{"compound": "Au2SrZn6", "space_group": "P4/mmm, No. 123", "method": "ML-r²SCAN", "ε2 at 1.5 eV excluding the intraband (Drude) term": 27.7}
{"compound": "Ni2RhTa2", "space_group": "P4/mbm, No. 127", "method": "ML-r²SCAN", "elastic constant C11 [GPa]": 401}
{"compound": "BaBiO5V", "space_group": "P-1, No. 2", "method": "ML-r²SCAN", "elastic constant C44 [GPa]": 23.2}
{"compound": "Ca2MgNP", "space_group": "Cmc21, No. 36", "method": "ML-r²SCAN", "largest longitudinal piezoelectric voltage constant [mV m/N]": 49}